Surrogate-model predictions

formula; space group; case; theory; remark; result
β-silicon nitride; -; Ti-for-Si substitution next to a K-for-Si substitution; ML-predicted HSE06; shallow levels aren't counted; transition level above valence band (0/-1) 1.15 eV
3C-silicon carbide; -; interstitial F atom next to a P-for-Si substitution; surrogate HSE06; shallow levels aren't counted; transition level above valence band (+2/0) 0.43 eV
tetragonal strontium titanate; I4/mcm; Si-for-O substitution next to a Sc-for-Ti substitution; estimated HSE06; shallow levels aren't counted; transition level above valence band (+1/-1) 2.42 eV
A-type lanthanum oxide; -; Cd-for-La substitution next to a Be-for-La substitution; ML-estimated HSE06; shallow levels aren't counted; transition level above valence band (+2/+1) 0.7 eV
theta-Al2O3; C2/m; Li on Al's site next to Sr on Al's site; ML-estimated HSE06; shallow levels aren't counted; transition level above valence band (+1/0) 0.82 eV
bixbyite In2O3; Ia-3; Ag on In's site next to Zr on In's site; estimated HSE06; shallow levels aren't counted; transition level above valence band (+1/0) 0.77 eV
cubic diamond (carbon); -; B–vacancy pair; estimated HSE06; shallow levels aren't counted; transition level above valence band (+1/0) 0.94 eV
monoclinic HfO2; P21/c; Li on Hf's site next to interstitial Cu; ML-HSE06; shallow levels aren't counted; transition level above valence band (0/-1) 1.56 eV
beta-gallium oxide; C2/m; interstitial N atom next to a Zn-for-Ga substitution; surrogate HSE06; shallow levels aren't counted; transition level above valence band (+1/0) 1.9 eV
wurtzite gallium nitride; P6_3mc; interstitial Fe atom next to a F-for-N substitution; surrogate HSE06; shallow levels aren't counted; transition level above valence band (+2/+1) 2.38 eV
h-BN; P63/mmc; Cl on N's site next to a vacancy of B; estimated HSE06; shallow levels aren't counted; transition level above valence band (-1/-2) 5.42 eV